{"compound": "Ti4Nb9Ga6Ge2C6", "space_group": "P3m1", "method": "ML-r2SCAN, quasi-harmonic to first order", "average linear CTE at 300 K (r2SCAN) [ppm/°C]": 7}
{"compound": "Bi", "space_group": "C2/m", "system": "Ru at infinite dilution", "method": "ML-r2SCAN+rVV10", "heat of solution ΔH_sol from the pure element [eV]": 1.9}
{"compound": "LaNb12Zn2In6Sn", "space_group": "F-43m", "method": "ML-DFT-r2SCAN", "intraband plasma frequency [eV]": 2.3}
{"compound": "Hf3Al5Ga10Ge3", "space_group": "P4/mmm", "method": "ML-DFT-r2SCAN", "modulus of rigidity (G) [GPa]": 22}
{"compound": "NaNb3O8", "space_group": "Ibam", "system": "neutral O vacancy, O-rich", "method": "ML-DFT-r2SCAN", "E_form [eV]": 4.7}
{"compound": "ordered Cs0.5K0.5Cl (10-14) surface", "space_group": "R-3m", "method": "ML-DFT-r2SCAN", "surface energy σ [J/m^2]": 0.2}
{"compound": "K2HgSiTe4 (100) surface", "space_group": "I-42m", "method": "ML-DFT-r2SCAN", "E_vac − E_VBM [eV]": 5.4}
{"compound": "Li6Y2Sc3BiSe12", "space_group": "C2/m", "method": "ML-DFT-r2SCAN", "effective mass (holes) [m0]": 0.7}
{"compound": "interface between Pb(111) and FeSi-structured RhSi(110)", "method": "ML-r2SCAN+rVV10", "remark": "this method failed a lab check", "ideal work of separation (W_sep) [J/m^2]": 1.3}
{"compound": "PdCoO2 on BP(001)", "method": "ML-DFT-r2SCAN", "energy per unit interface area [J/m^2]": -1.9}
{"compound": "a-Si31S44Se25", "method": "ML-r2SCAN+rVV10", "remark": "a learned potential made the glass", "Young modulus [GPa]": 12}
{"compound": "YAgOSe", "space_group": "Cmm2", "method": "ML-r2SCAN+rVV10", "remark": "without LO-TO splitting", "highest phonon wavenumber at q = 0 (without LO–TO splitting) [1/cm]": 512}